Surrogate-model predictions for materials that may not exist:

[ML-r2SCAN+rVV10] Si₀.₈₆Al₀.₁₄O₀.₇₅₄N₀.₇₈₄ glass (remark: a learned potential made the glass): density = 2.80 g/cm³
[ML-r2SCAN+rVV10] Si₀.₈Zr₀.₂O₀.₉₃₈N₀.₇₀₈ glass (remark: a learned potential made the glass): density = 3.27 g/cm³
[ML-r2SCAN+rVV10] 91.3WO₃-8.7Ta₂O₅ glass (mol%) (remark: a learned potential made the glass): density = 5.59 g/cm³
[ML-r2SCAN+rVV10] 85.2La₂O₃-14.8SrO glass (mol%) (remark: a learned potential made the glass): density = 6.04 g/cm³